Machine-learning estimates, not calculations

wurtzite GaN (space group P63mc), Mg at a Ga site paired with an Y atom occupying a Ga site
functional: surrogate HSE06
binding energy (attraction positive) for Mg_Ga(0) + Y_Ga(0) → Mg_Ga–Y_Ga(0): 0.08 eV

silicon, extra, interstitial H atom paired with a Li interstitial
functional: estimated HSE06
binding energy (positive if they attract) (H_i(-1) + Li_i(+1) → H_i–Li_i(0)): 1.09 eV